# Surrogate-model predictions for possibly hypothetical materials

- Ba<sub>3</sub>Sc<sub>3</sub>BiBr<sub>2</sub>O<sub>8</sub> in R-3c: ML-r2SCAN static k value 22.8
- Ni<sub>6</sub>CuZn<sub>2</sub> in C2/m: ML-r2SCAN bulk modulus K 189 GPa